Surrogate-model predictions

When v_Zn-mediated Si_Zn diffusion in cubic zinc sulfide in F-43m, no. 216 (zinc-blende, charge state 0) is calculated with ML-estimated r2SCAN meta-GGA, the migration barrier is 2.06 eV.
When Cu_i migration in trigonal germanium dioxide in P3121, no. 152 (α-quartz, charge state 0) is calculated with ML-estimated HSE06 hybrid DFT, the migration barrier is 0.2 eV.
We ran ML-predicted HSE06 hybrid DFT on the W_Hf–C_i pair in monoclinic hafnium oxide in P21/c, no. 14 (remark: shallow levels aren't counted) and found that its transition level above valence band (+4/+2) is 2.43 eV.
When Sn_i migration in gallium phosphide (charge state +4) is calculated with estimated r2SCAN meta-GGA, the migration barrier is 2.12 eV.
We ran estimated HSE06 hybrid DFT on the La_Hf–Y_Hf pair in tetragonal hafnium silicate in I41/amd, no. 141 (remark: shallow levels aren't counted) and found that its transition level above valence band (-1/-2) is 0.83 eV.
When Co_i migration in cubic yttrium oxide in Ia-3, no. 206 (bixbyite, charge state +3) is calculated with estimated HSE06 hybrid DFT, the migration barrier is 1.75 eV.
We ran estimated HSE06 hybrid DFT on C on O's site next to a vacancy of Si in alpha-quartz SiO2 in P3221 (remark: shallow levels aren't counted) and found that its transition level above valence band (-2/-3) is 6.82 eV.
When the Nb_Ga–Cu_i pair in monoclinic gallium oxide is calculated with estimated HSE06 hybrid DFT (remark: shallow levels aren't counted), the transition level above valence band (+4/+3) is 1.21 eV.
When the I_O–Zn_Sn pair in rutile tin dioxide is calculated with surrogate HSE06 hybrid DFT, the binding energy (positive if they attract) (I_O(+3) + Zn_Sn(+1) → I_O–Zn_Sn(+4)) is 2.74 eV.
We ran ML-HSE06 hybrid DFT on Cu on Ca's site next to Sb on Ca's site in CaF2 in Fm-3m (remark: shallow levels aren't counted) and found that its transition level below conduction band (+2/+1) is 8.23 eV.
We ran estimated r2SCAN meta-GGA on Mn_i migration in cubic ordered Si0.5Ge0.5 in F-43m, no. 216 (ordered zinc-blende, charge state +2) and found that its migration barrier is 0.68 eV.
When the Lu_La–Zr_Al pair in rhombohedral lanthanum aluminate in R-3c, no. 167 is calculated with estimated HSE06 hybrid DFT, the binding energy (positive if they attract) (between neutral defects) is 0.12 eV.
We ran surrogate HSE06 hybrid DFT on the C_In–v_In pair in indium phosphide (remark: shallow levels aren't counted) and found that its transition level below conduction band (-1/-2) is 0.58 eV.
We ran ML-predicted HSE06 hybrid DFT on the Zn_Ge–v_Ge pair in germanium (remark: shallow levels aren't counted) and found that its transition level above valence band (0/-1) is 0.06 eV.
We ran surrogate HSE06 hybrid DFT on Se on Si's site next to interstitial Fe in diamond cubic Si in Fd-3m and found that its binding energy (positive if they attract) (between neutral defects) is 0.57 eV.
We ran surrogate HSE06 hybrid DFT on Pd_i migration in zinc oxide (charge state +2) and found that its migration barrier is 1.04 eV.